Approximate values from a learned model for known or invented materials.

With ML-r2SCAN+D3, we obtain for non-crystalline Te0.58Bi0.3Se0.12 (remark: a learned potential made the glass) a formation energy of -0.2 eV/atom. Calculations on Cmce Bi2TeO6(110) on P42/mnm GeO2(110) with ML-r2SCAN+rVV10 with HSE06 band edges yield a valence offset (film less substrate) of 0.2 eV. With ML-r2SCAN+rVV10 with HSE06 band edges, we obtain for antisite Sb on the As sublattice in AsGeSbSr (space group Cc, #9) (at the allowed chemical potentials that minimize its formation energy) (remark: further charges may be stable) a formation energy with Fermi level in mid gap of 0.2 eV. Calculations on the (001) surface of TiPd7Pb2 (space group I4/mmm) with ML-r2SCAN yield a surface energy of 0.8 J/m². Calculations on crystalline Hf3ZrC4 in contact with Al2O3 with ML-r2SCAN (remark: a learned potential made the glass; this method failed a lab check) yield an effective work function of 4.6 eV. With ML-HSE06, we obtain for O vacancy in GaAsO4 (space group P2/c) (remark: further charges may be stable) a transition level above valence band (0/-1) of 3.7 eV. With ML-r2SCAN+rVV10, we obtain for R-3c RhF3(11-20) on a Fm-3m Na2Se(111) substrate (remark: this method failed a lab check) a work of separation of 1.5 J/m². With ML-r2SCAN, we obtain for the Cs2OSe2(110) surface (space group Pmn21, #31) an ionization potential of 3.7 eV. With ML-r2SCAN, we obtain for the AlAu16Si7Zn8(102) surface (space group I-4, #82) a surface energy of 0.8 J/m². With ML-r2SCAN on a learned potential's paths, we obtain for Sr migration by the vacancy mechanism in BaSr2 (space group Pnma) (path: the easiest) a migration barrier of 0.5 eV. With ML-r2SCAN, we obtain for Nb3Ta2Te4 (space group C2/m, #12) a shear modulus of 36 GPa. Calculations on the B2O5SrZn(100) surface (space group C2/c, #15) with ML-r2SCAN+rVV10 yield a surface energy of 0.8 J/m². Calculations on non-crystalline silicon strontium oxynitride (Sr/(Si+Sr) = 0.3, N/(N+O) = 0.56) with ML-r2SCAN with HSE06's shift (remark: a learned potential made the glass; this method failed a lab check) yield an estimated Tauc gap of 4.6 eV. Calculations on Cd2Si3Se7S (space group P1) with ML-r2SCAN yield a bulk modulus of 27 GPa. With ML-r2SCAN, we obtain for CuMn2O8P2 (space group P-1, #2) (T/K = 300) an isotopically pure lattice thermal conductivity of 7 W/(m K). Calculations on a ScRe2/3C-SiC(001) Schottky contact with ML-r2SCAN with HSE06 band edges (remark: this method failed a lab check) yield an electron barrier of 0.3 eV.